These calculated values have been blurred a little, so none is exact

wurtzite AlN (space group P63mc), Be on Al's site next to Y on Al's site
functional: approximate HSE06 hybrid DFT
binding energy of the complex for neutral defects (positive means attraction): 0.64 eV

Si-I, N–Se defect pair (NSi–SeSi)
functional: approximate HSE06 hybrid DFT
binding energy of the complex for neutral defects (positive means attraction): 2.35 eV